Surrogate-model predictions

We ran estimated r²SCAN+rVV10 on CdO (100) [Fm$\bar{3}$m] on top of Ca$_3$PN (100) [Pm$\bar{3}$m] and found that its work of separation is 1.2 J/m². We ran estimated r²SCAN+rVV10 on I4/mmm In(101) on Pm-3m SrMg(111) and found that its work of separation is 1.6 J/m². We ran estimated r²SCAN+rVV10 on Ta (100) [Im$\bar{3}$m] on top of YCu$_5$ (0001) [P6/mmm] and found that its work of separation is 3.6 J/m². We ran estimated r²SCAN+rVV10 on CdSnAs$_2$ (110) [I$\bar{4}$2d] on top of Te (10$\bar{1}$0) [P3$_1$21] and found that its work of separation is 0.5 J/m². We ran estimated r²SCAN+rVV10 on IrO$_2$ (100) [P4$_2$/mnm] on top of Bi (01$\bar{1}$5) [R$\bar{3}$m] and found that its work of separation is 1.5 J/m². We ran estimated r²SCAN+rVV10 on the interface between Ir (001) and NiSi (111) (remark: this method has passed no lab check, and failed one on pairs that react) and found that its work of separation is 4.9 J/m². We ran estimated r²SCAN+rVV10 on W (110) [Im$\bar{3}$m] on top of PtCoO$_2$ (01$\bar{1}$2) [R$\bar{3}$m] and found that its work of separation is 4 J/m². We ran estimated r²SCAN+rVV10 on PtSi (101) [Pnma] on top of TaAs$_2$ (20$\bar{1}$) [C2/m] and found that its work of separation is 2.1 J/m². We ran estimated r²SCAN+rVV10 on LaRh (010) [Cmcm] on top of CsPbF$_3$ (110) [Pm$\bar{3}$m] (remark: this method failed a lab check: work of separation) and found that its work of separation is 1.1 J/m². We ran estimated r²SCAN+rVV10 on the interface between Sc (0001) and NbSi$_2$ (11$\bar{2}$1) (remark: this method has passed no lab check, and failed one on pairs that react) and found that its work of separation is 3.8 J/m². We ran estimated r²SCAN+rVV10 on BaPd (111) [Cmcm] on top of Ru (10$\bar{1}$0) [P6$_3$/mmc] and found that its work of separation is 2.6 J/m². We ran estimated r²SCAN+rVV10 on TaS$_3$ (10$\bar{2}$) [P2$_1$/m] on top of PbTe (100) [Fm$\bar{3}$m] (remark: this method failed a lab check: work of separation) and found that its work of separation is 0.2 J/m². We ran estimated r²SCAN+rVV10 on Pnma Sb2S3(100) on I4/mmm Ba2ZrS4(001) and found that its work of separation is 0.4 J/m². When Fm-3m ZrB12(100) on Pnma NaMgF3(010) is calculated with estimated r²SCAN+rVV10 (remark: this method failed a lab check: work of separation), the work of separation is 1 J/m². We ran estimated r²SCAN+rVV10 on AlP (110) [F$\bar{4}$3m] on top of BaCu$_2$O$_2$ (001) [I4$_1$/amd] and found that its work of separation is 1.6 J/m². We ran estimated r²SCAN+rVV10 on Pbcn Mo2C(010) on P-1 Ca2V2O7(101) (remark: this method failed a lab check: work of separation) and found that its work of separation is 1.9 J/m². When Pnma YF3(010) on I-42d ZnSnSb2(100) is calculated with estimated r²SCAN+rVV10, the work of separation is 0.2 J/m². When InGaP$_2$ (100) [P$\bar{4}$m2] [zincblende (110)] on top of BeF$_2$ (01$\bar{1}$1) [P3$_1$21] is calculated with estimated r²SCAN+rVV10, the work of separation is 0.5 J/m². When BiGaO$_3$ (001) [Pcca] on top of HfZrO$_4$ (001) [P$\bar{1}$] [baddeleyite (001)] is calculated with estimated r²SCAN+rVV10, the work of separation is 2.2 J/m². When P6/mmm YCo5(0001) on R-3m Bi3Se4(0001) is calculated with estimated r²SCAN+rVV10, the work of separation is 2.3 J/m². When FeNi$_3$ (111) [Pm$\bar{3}$m] on top of NaBiO$_3$ (0001) [R$\bar{3}$] is calculated with estimated r²SCAN+rVV10 (remark: this method failed a lab check: work of separation), the work of separation is 3.5 J/m². We ran estimated r²SCAN+rVV10 on Ta$_2$GaC (0001) [P6$_3$/mmc] on top of LaMg (110) [Pm$\bar{3}$m] and found that its work of separation is 3.1 J/m². When CoB (001) [Pnma] on top of MoB$_2$ (10$\bar{1}$4) [R$\bar{3}$m] is calculated with estimated r²SCAN+rVV10, the work of separation is 4.4 J/m². We ran estimated r²SCAN+rVV10 on NdS (100) [Fm$\bar{3}$m] on top of Nb$_5$B$_6$ (010) [Cmmm] and found that its work of separation is 2.2 J/m². We ran estimated r²SCAN+rVV10 on Cr$_3$C$_2$ (100) [Pnma] on top of ScPd$_3$ (100) [Pm$\bar{3}$m] and found that its work of separation is 3.8 J/m². When Hf$_5$Te$_4$ (110) [I4/m] on top of NbPd$_3$ (001) [I4/mmm] is calculated with estimated r²SCAN+rVV10, the work of separation is 2.2 J/m². When Ni (110) [Fm$\bar{3}$m] on top of V$_3$Sb (110) [Pm$\bar{3}$n] is calculated with estimated r²SCAN+rVV10, the work of separation is 5.4 J/m². When Zr$_3$Te (110) [I$\bar{4}$] on top of SrNbO$_3$ (101) [Pnma] is calculated with estimated r²SCAN+rVV10, the work of separation is 3 J/m². We ran estimated r²SCAN+rVV10 on P21/c LaVO4(010) on C2/m MgMoO4(110) and found that its work of separation is 0.7 J/m². We ran estimated r²SCAN+rVV10 on P213 CoSi(100) on Pm-3m SrTl(100) and found that its work of separation is 2 J/m². We ran estimated r²SCAN+rVV10 on NbP (101) [I4$_1$md] on top of CsAgO (101) [I4/m] (remark: this method failed a lab check: work of separation) and found that its work of separation is 1.4 J/m². When V$_3$B$_2$ (100) [P4/mbm] on top of Ta$_2$C (10$\bar{1}$0) [P$\bar{3}$m1] is calculated with estimated r²SCAN+rVV10, the work of separation is 5.8 J/m².